Surrogate-model predictions

Formula  Theory  Remark  Result
LaPd₃(100)/Ti₄O₅(001)  ML-estimated r²SCAN+rVV10  -  work of interfacial separation 2.48 J m⁻²
MoP₂(010)/KO(110)  ML-estimated r²SCAN+rVV10  this method failed a lab check: work of separation  work of interfacial separation 0.9 J m⁻²
Ag₂SO₄(001)/InN(10-10)  ML-estimated r²SCAN+rVV10  -  work of interfacial separation 1.27 J m⁻²
V₃B₂(110)/NiB(111)  ML-estimated r²SCAN+rVV10  -  work of interfacial separation 5.06 J m⁻²
BaPd(010)/VNi₃(101)  ML-estimated r²SCAN+rVV10  -  work of interfacial separation 2.31 J m⁻²
CaF₂(110)/Ba₂NF(01-12)  ML-estimated r²SCAN+rVV10  -  work of interfacial separation 0.47 J m⁻²
ScNi₂(111)/RbLaO₂(0001)  ML-estimated r²SCAN+rVV10  this method failed a lab check: work of separation  work of interfacial separation 0.49 J m⁻²
Cr₂AlC(10-10)/TiRu(110)  ML-estimated r²SCAN+rVV10  -  work of interfacial separation 2.88 J m⁻²
I4/m Ti5Te4(110) on Pm-3m TbMg(100)  ML-estimated r²SCAN+rVV10  -  work of interfacial separation 1.85 J m⁻²
KTbS₂(0001)/TbVO₄(100)  ML-estimated r²SCAN+rVV10  -  work of interfacial separation 0.33 J m⁻²
Sc(0001) on KBr(001) (rock salt structure)  ML-estimated r²SCAN+rVV10  this method failed a lab check: a work of adhesion's change between two substrates  work of separation (WoS) 0.53 J m⁻²
Ru(0001)/WSi₂(101)  ML-estimated r²SCAN+rVV10  -  work of interfacial separation 4.74 J m⁻²